Surrogate-model predictions for known or invented materials.

Compound	Functional	Interfacial energy [J/m^2]
Mg on 6H-SiC(000-1)	ML-DFT (r2SCAN)	1.08
Au₂Ga/ZnO(0001) contact	ML-DFT (r2SCAN)	0.48
PdIn/diamond(111) contact	ML-DFT (r2SCAN)	4.13
ZrB₂/β-Ga₂O₃(100) contact	ML-DFT (r2SCAN)	-1.19
YAg/Ga₂AsSb(001) contact	ML-DFT (r2SCAN)	-1.34
Mg2Au on CdZnTe2(001)	ML-DFT (r2SCAN)	0.12
TaRu/4H-SiC(000-1) contact	ML-DFT (r2SCAN)	1.23
HfAl₃/Si(100) contact, with interfacial Mg	ML-DFT (r2SCAN)	1.13
ZrRu₂/BAs(001) contact	ML-DFT (r2SCAN)	0.62
CaAu₅/ZnO(0001) contact	ML-DFT (r2SCAN)	-0.40
TiCu on SiGe(001)	ML-DFT (r2SCAN)	-0.33
Pd₂B/β-Ga₂O₃(-201) contact	ML-DFT (r2SCAN)	0.87